Surrogate-model predictions

formula; theory; remark; work of separation [J m⁻²]
P4/mmm TiAl(001) on Fm-3m BaF2(111); ML-predicted r²SCAN+rVV10; this method failed a lab check: work of separation; 0.74
tetragonal Sr2Nb5O9(001) on orthorhombic iron monoboride (110); ML-predicted r²SCAN+rVV10; -; 1.67
L12 NbIr3(111) on cubic Sc3InN(111); ML-predicted r²SCAN+rVV10; -; 4.35
orthorhombic Ru4Si3(001) on fcc gold(110); ML-predicted r²SCAN+rVV10; -; 3.05
CuAl2-structured dinickel boride (112) with an aluminum(111) overlayer; ML-predicted r²SCAN+rVV10; this method has passed no lab check, and failed one on pairs that react; 4.05
orthorhombic Ag3Sn(100) on L12 ThRh3(111); ML-predicted r²SCAN+rVV10; -; 2.88
Fdd2 Y3Ge5(011) on P4/mmm TiAl(101); ML-predicted r²SCAN+rVV10; -; 2.55
B-terminated aluminium diboride-structured magnesium diboride (0001) with an antimony(0001) overlayer; ML-predicted r²SCAN+rVV10; this method has passed no lab check, and failed one on pairs that react; 1.42
monoclinic niobium diantimonide (001) on cubic cobalt monosilicide (110); ML-predicted r²SCAN+rVV10; -; 2.81
rock-salt lithium hydride (100) on triclinic Nb2Se9(001); ML-predicted r²SCAN+rVV10; -; 0.3
tetragonal tantalum arsenide (001) on cubic RuGe(100); ML-predicted r²SCAN+rVV10; this method failed a lab check: work of separation; 4.8
CrB-type tantalum monoboride (010) on cubic zinc gallate (110); ML-predicted r²SCAN+rVV10; this method failed a lab check: work of separation; 2.89